Rough figures, taken from calculations and perturbed at random.

The binding energy (Lu_{Hf}⁺ + Y_{Hf}⁺ -> (Lu_{Hf}–Y_{Hf})²⁺, positive if bound) for a defect pair of Lu incorporated on the Hf sublattice and Y incorporated on the Hf sublattice in monoclinic HfO2 (remark: the host may rearrange around Lu_Hf–Y_Hf(+2); the host may rearrange around Y_Hf(+1)), according to approximate HSE06, is about 1.1 eV.
Density functional theory with approximate HSE06 puts the transition level (2-/0) below Ec for Al on Hf's site next to Y on Zr's site in HfZrO4 (Pc, an ordered alloy) (remark: the host may rearrange around Al_Hf–Y_Zr(0)) at about 4.2 eV.
For Sb on ZnTe(001) (remark: this method failed a lab check: a barrier's change between two contacts on one III–V crystal; this method failed a lab check: a barrier's change between two nitrides or other such compounds on Si or Ge), approximate r2SCAN with HSE06 band edges gives the p-type Schottky barrier as about 0.6 eV.
For B for Si in the film (site 2, with 2 Ti, 3 Ge and 2 Si as neighbours) at a contact of amorphous Ti0.50(Si,Ge)0.50 on Si0.5Ge0.5, sample 1, the change in electron barrier height (ΔΦB,n) expected from approximate HSE06+SOC is about 0.12 eV.
For Mn in W at 400 K, the approximate r2SCAN ΔE_seg (deepest site) is -0.87 eV.
[approximate r2SCAN] The ΔE relative to the closest pair (lowest found, q = 0, d = 4.47 Å) for a defect pair of Be incorporated on the Ga sublattice and Zr incorporated on the Ga sublattice in monoclinic Ga2O3 is 0.46 eV.
The approximate HSE06 functional places the change in the band offsets of Al0.25Ga0.75N relative to GaN for In in place of Al or Ga at the interface of Al0.25Ga0.75N on GaN(0001) (2.85×10¹⁴ per cm²) at -0.11 eV.
The approximate PBE0 result for the binding energy (La_{Hf}⁻ + V_{O}²⁺ -> (La_{Hf}–V_{O})⁺, positive if bound) of a defect pair of La incorporated on the Hf sublattice and an O monovacancy in baddeleyite-type HfO2 is 1.16 eV.
When N on O's site next to a vacancy of Zn in InGaZnO4 (P2/m, an ordered alloy) (remark: the host may rearrange around N_O–v_Zn(+5); N_O–v_Zn(+5) may not be converged; N_O–v_Zn can rearrange into a lower defect; N_O(+4) may not be converged; the host may rearrange around v_Zn(+1); a lower state of v_Zn(+1) may be missing) is treated with approximate HSE06, the binding energy (N_{O}⁴⁺ + V_{Zn}⁺ -> (N_{O}–V_{Zn})⁵⁺, positive if bound) is 3.49 eV.
Approximate dielectric-dependent hybrid+SOC predicts the conduction band offset Ec(second layer) − Ec(first layer) for Sr0.5Ca0.5TiO3/NaTaO3 on Sr0.5Ca0.5TiO3(001) (remark: this method failed a lab check: barrier for electrons) to be about 0.5 eV.
Turning to CF on CdI2 (remark: this method failed a lab check: barrier for holes), the approximate r2SCAN+rVV10 with HSE06 band edges valence band offset Ev(bottom layer) − Ev(top layer) amounts to 2.2 eV.
Approximate r2SCAN predicts the impurity segregation energy (interface minus bulk In0.5Al0.5As) for interfacial As-site O in the In0.5Al0.5As/In0.5Ga0.5As(001) heterostructure (1.44×10¹⁴ per cm²) to be about 0.0 eV.
Next is the interface of Ga0.875Al0.125Sb with Ga0.625Al0.375Sb, coherently strained to (001)-oriented GaSb, where approximate HSE06+SOC puts the valence band offset Ev(first layer) − Ev(second layer) at 0.08 eV.
[approximate HSE06] The binding energy (neutral defects, positive if bound) for a defect pair of antisite B on the N sublattice and antisite N on the B sublattice in h-BN (P63/mmc) is about 6.78 eV.
